Estimated by a model fitted to DFT

When the GdVO₄ (100)/cubic HfO₂ (111) interface is calculated with ML-predicted r2SCAN+rVV10, the separation work is 1.25 J/m2.
When I4/m Ti5Te4(100) on Fm-3m PtIn2(110) is calculated with ML-predicted r2SCAN+rVV10, the separation work is 0.7 J/m2.